Estimated by a model fitted to DFT

monoclinic HfO2, extra O atom between lattice sites and a single B atom replacing Hf side by side; ML-HSE06 (remark: shallow levels aren't counted); +2/+1 thermodynamic level below the CBM: 5.14 eV
bixbyite Y2O3, complex of one Zr atom in place of a host Y atom and Fe at an interstitial site at nearest-neighbour separation; ML-estimated HSE06 (remark: shallow levels aren't counted); charge transition level (+3/+2) below the conduction band minimum: 3.74 eV
wurtzite GaN (P63mc), Br at a N site paired with Ta on the Ga site; surrogate HSE06 (remark: shallow levels aren't counted); +2/+1 thermodynamic level below the CBM: 0.39 eV
4H-SiC, Sn on the C sublattice and a single F atom replacing C side by side; surrogate HSE06 (remark: shallow levels aren't counted); transition level below conduction band (+3/+1): 2.34 eV